The (112) facet of orthorhombic CuNbSn in #62 was studied in ML-r²SCAN, where its workfunction equals 4.51 eV.
Within ML-r²SCAN, Ca3Rh3Ga8 in C2/m is found to have a plasma frequency ωp of 3.30 eV.
monoclinic Mg5Zn2Ga5 in #12 was studied in ML-r²SCAN, where its plasma frequency ωp equals 6.53 eV.
Within ML-r²SCAN, Ca5Au3 on Ge(111) is found to have an energy per unit interface area of -0.14 J/m^2.
orthorhombic LaGdYO3 in #47 was studied in ML-r²SCAN, where its formation energy equals -3.01 eV atom⁻¹.
Within ML-G0W0 with spin-orbit coupling, hexagonal Ra4ThTi2MnO12 in #186 is found to have an estimated Eg of 3.83 eV.
Within ML-r2SCAN with hybrid band edges, a-Ge0.5Si0.5O1.22N0.52 in contact with SiGe (remark: a learned potential made the glass; this method failed a lab check) is found to have a conduction band offset Ec(Ge0.5Si0.5O1.22N0.52) − Ec(SiGe) of 1.70 eV.
Within ML-r2SCAN+rVV10, non-crystalline Si0.43Hf0.38Y0.19OxNy (N/(N+O) = 0.2) (remark: a learned potential made the glass) is found to have an elastic modulus of 119 GPa.
V_P in triclinic SrSi7P10 in #1 was studied in ML-DD-RSH-CAM (remark: further charges may be stable), where its acceptor level (0/-) above Ev equals 1.15 eV.
Neutral v_Se in orthorhombic ZnSnSe2 in #62 (Se-rich growth conditions) was studied in ML-HSE06+D3, where its formation energy equals 2.78 eV.
non-crystalline Si37Te63 was studied in ML-HSE06 (remark: a learned potential made the glass), where its estimated bandgap energy with band tails omitted equals 1.80 eV.
The (100) surface of SmAu2Ga in Pnma was studied in ML-LDA, where its workfunction equals 3.40 eV.
amorphous SiO2/HfO2 with a mixed-oxide dipole layer (75% Nb, 25% Ti) was studied in ML-r²SCAN (remark: a learned potential made the glass; this method failed a lab check; the HfO2 is largely crystalline), where its shift in threshold voltage equals -0.199 V.
N solute in hcp Co at 450 K was studied in ML-r²SCAN, where its grain boundary segregation free energy equals -0.56 eV.
Hf diffusing interstitially in orthorhombic HfO(CO3) in #61 (ion charge: 3, path: the easiest) was studied in ML-r2SCAN on a learned potential's paths, where its E_mig equals 2.06 eV.
Cu diffusing interstitially in tetragonal Cu3AlP2 in #132 (ion charge: 3, path: the easiest) was studied in ML-r2SCAN on a learned potential's paths, where its E_mig equals 0.27 eV.
Within ML-r²SCAN, tetragonal CsYFe4As4 in #123 is found to have a modulus of rigidity of 29.6 GPa.
the Ta-terminated TaB2(0001)/TiN(001) interface was studied in ML-r2SCAN+rVV10 (remark: this method failed a lab check), where its work of separation equals 3.08 J/m^2.
triclinic CuTaO3 in #2 was studied in ML-r²SCAN (remark: without LO-TO splitting), where its top zone-centre optical mode equals 873 cm^-1.
Within ML-r2SCAN+rVV10, the LaInO3(001)/In(101) interface (remark: this method failed a lab check) is found to have a work of separation of 0.97 J/m^2.
arsenic in aluminum at 750 K was studied in ML-r²SCAN, where its grain boundary segregation free energy equals -0.47 eV.
The (100) facet of tetragonal La2Eu4HfSn2O12 in #82 (from the bulk band edges) was studied in ML-HSE06, where its ionization potential equals 3.10 eV.
the junction between InxGa1−xP (x = 0.8125) and AlAs1−xPx (x = 0.625) on a (001) GaAs substrate was studied in ML-HSE06 + spin-orbit coupling (remark: this method failed a lab check), where its conduction band offset Ec(AlAs0.375P0.625) − Ec(In0.8125Ga0.1875P) equals -0.05 eV.
Within ML-r2SCAN+rVV10, hexagonal Sr5V2Au4Se7S4 in #173 is found to have an average electron effective mass of 5.0 m_e.
Within ML-HSE06, C_P in monoclinic Be2Ge2AsP3 in #5 (remark: further charges may be stable) is found to have a donor level (+/0) above Ev of 0.01 eV.
Within ML-DD-RSH-CAM, Cl_S in monoclinic C13H9BrOS in #4 (remark: further charges may be stable) is found to have a donor level (+/0) above Ev of 1.48 eV.
Within ML-r2SCAN+rVV10, non-crystalline Sn0.45Ga0.29B0.26O1.725 (remark: a learned potential made the glass) is found to have a formation energy E_f of -1.97 eV atom⁻¹.
Within ML-r²SCAN, the (310) facet of monoclinic K2LaAcO4 in #10 is found to have a ΔE_ads(OOH) at the r²SCAN level of 3.29 eV.
Within ML-r2SCAN with HSE06 band edges, Mo3Ge/AlP(110) (remark: this method failed a lab check) is found to have a φBn of 0.66 eV.
Within ML-HSE06 + spin-orbit coupling, the junction between GaAs1−xSbx (x = 0.6875) and InxAl1−xAs (x = 0.3125) on a (110) InP substrate (remark: this method failed a lab check) is found to have a conduction band offset Ec(In0.3125Al0.6875As) − Ec(GaAs0.3125Sb0.6875) of 0.06 eV.
Within ML-r²SCAN, Li/Ga site exchange in tetragonal lithium gallium sulfide in #122 (charge: 0) is found to have a close anti-site pair energy of 1.72 eV.
Within ML-r2SCAN+rVV10, cubic CsH(100)/β-WP2(010) (remark: this method failed a lab check) is found to have a work of separation of 0.40 J/m^2.